Machine-learning estimates, not calculations

TbHg(110) on Cu(100) by ML-r2SCAN+rVV10 => work of separation (WoS) 2.67 J/m²
Im-3m Fe(111) on Im-3m Nb(111) by ML-r2SCAN+rVV10 => work of separation (WoS) 4.78 J/m²